Mn2Co in C2/m was studied in ML-r²SCAN, where its smallest principal plasma frequency equals 1.52 eV.
La3Y4Ba2 in C2/m, monoclinic was studied in ML-r²SCAN, where its DOS at the Fermi level equals 1.07 per eV per atom.